Properties predicted by machine learning for materials that may not exist (not simulated directly)

compound	space group	functional	bulk modulus [GPa]
GaMgBSe4	Pnma	ML-r2SCAN meta-GGA	51